Neural-network predictions for materials that may not exist (not first-principles results):

Cu5FeSc2Ga3AlO13 (P3m1, No. 156), (10-10) face, from the bulk band edges by ML-r2SCAN+U -> ionisation energy 5.1 eV
Sb7O5F11 (P3121, No. 152) by ML-r²SCAN (remark: without LO-TO splitting) -> maximum zone-center phonon frequency (no LO-TO splitting) 740 1/cm
Mn4AlSiC2 (P-6m2) by ML-r²SCAN -> ω_p 2.6 eV
DyScVZnSbO5 (P21/c, No. 14) by ML-r2SCAN+rVV10 -> modulus of rigidity (G) 54 GPa
Ca3Ga4O9 (P-1) by ML-r2SCAN0 -> electronic contribution to the dielectric constant 2.9
Ra6Ti2Cu6S25 (Pna21, No. 33) by ML-r2SCAN+rVV10 -> hole effective mass m_p* 4 mₑ
CuPd(110) on Bi2O3(−101) (bismite structure) by ML-r2SCAN+rVV10 (remark: this method failed a lab check) -> ideal work of separation (W_sep) 1.1 J/m2
CoO2 (Pa-3, No. 205), (1 1 0) face, from the bulk band edges by ML-HSE06 -> ionisation energy 8.0 eV
monolayer PbI2 on W(100) by ML-r2SCAN+rVV10 with HSE06 band edges (remark: this method failed a lab check) -> electron barrier height 1.2 eV
RbNaBi2Se4 (P4/nbm) by ML-r2SCAN+rVV10 -> bulk modulus 35 GPa
Y4Sc2Zn2CdTe12 (Fd-3m, No. 227) by ML-r²SCAN -> directionally averaged lattice thermal conductivity κ_l at 300 K for a monoisotopic composition (Peierls–Boltzmann equation, r2SCAN) 1.8 W m⁻¹ K⁻¹
Sc3CoC4–Si (110) interface by ML-r2SCAN with HSE06 band edges (remark: this method failed a lab check) -> electron barrier height 0.4 eV
InxGa1−xP (x = 0.125)/GaP interface (substrate: Zn0.8125Mg0.1875Se(110)) by ML-HSE06 with spin–orbit coupling (remark: this method failed a lab check) -> CBM of GaP relative to In0.125Ga0.875P 0.0 eV
Ca3PbS4 (Pm-3m, No. 221), neutral Vac_Pb center, under lead-rich conditions by ML-r²SCAN -> ΔE_f 2.2 eV
SrAmO4 (Pbcm, No. 57), La_Am center, at the chemical potential limit most favorable to the defect by ML-r2SCAN with HSE06 band edges (remark: further charges may be stable) -> defect formation enthalpy with the Fermi energy at midgap 2.1 eV
BaMg2Se3 (Immm, No. 71) by ML-r2SCAN+rVV10 -> average electron effective mass 0.4 mₑ
YMg3Ga2N5 (P-31m) by ML-HSE06 (remark: without LO-TO splitting) -> maximum zone-center phonon frequency (no LO-TO splitting) 749 1/cm
Mn6Co5Ru (Immm, No. 71) by ML-r²SCAN -> ω_p 3.4 eV
Sc5Sn3 on Si(001), with segregated Te by ML-r²SCAN -> interfacial energy 0.2 J/m2
amorphous Al0.5Zr0.5O1.5N0.17 on 4H-SiC by ML-r2SCAN with hybrid band edges (remark: a learned potential made the glass; this method failed a lab check) -> conduction-edge offset (Al0.5Zr0.5O1.5N0.17 relative to 4H-SiC) 0.5 eV
Al2Si4O11 (P-1, No. 2), N_i center by an ML model of the study of a defect (r2SCAN+rVV10, against HSE06's band edges) (remark: further charges may be stable) -> defect formation energy E_f (E_F at midgap, most favorable chemical potentials) 4.1 eV
Ba2LaC10O3 (Pmm2, No. 25), (0 1 0) face by ML-r²SCAN -> vacuum work function 2.4 eV
InxGa1−xAs (x = 0.75)/AlAs1−xSbx (x = 0.625) interface (substrate: InP(001)) by ML-HSE06 with spin–orbit coupling (remark: this method failed a lab check) -> CBM of AlAs0.375Sb0.625 relative to In0.75Ga0.25As 1.0 eV
Si2Pt2C3S2N6 (P-3m1, No. 164) by ML-r²SCAN -> ε_∞ (r2SCAN) 4.5